Estimates, from a fitted model

# ML-estimated formation enthalpy [eV/atom]; ML-estimated total thermal conductivity [W/m·K]; ML-estimated Debye temperature [K]; ML-estimated volume modulus [GPa]
KH3Cl4 is -1.1, 1.46, 205, 11
Zr3NaCl13 is -2.1, 0.95, 183, 14
TlNaS is -0.76, 0.89, 157, 20
Bi2S is -0.19, 0.88, 156, 46
Au13Cu3Li2 is -0.12, 100, 187, 140
Er5P3 is -1.4, 7.7, 271, 90
Rb2LiGdAl2F12 is -3.8, 2.00, 355, 52
Cd3Zr6C11 is -0.43, 16.4, 464, 160
Fe3Ta6Lu2Tb3O27 is -3.1, 2.21, 416, 170
LuSeF is -3.0, 4.26, 260, 70
Ni6Zr27RbP15 is -1.2, 10.7, 389, 140
Tl2Rb [P6/mmm] is -0.17, 7.8, 108, 18
Nd0.95Dy0.05CoO2.985 is -2.6, 4.01, 474, 180
KTi2BPb2O8 is -2.5, 1.09, 343, 80
CoAs2S4 is -0.30, 2.12, 235, 28
Ce3Si2Se8I [C2/c] is -1.5, 0.76, 208, 46
Sc3S4 is -2.2, 15.4, 441, 80
Ni14Ca13 is -0.10, 43.7, 278, 51
strontium hexaaluminate is -3.5, 7.7, 856, 210
Pr3Si is -0.48, 7.0, 195, 45
Ag2Hf3B [Cc] is -0.39, 19.1, 262, 140
MnGd2N3 is -1.4, 5.2, 432, 160
LiICl2 is -1.1, 1.00, 158, 15
Zr14Pt51 is -0.9, 24.7, 289, 240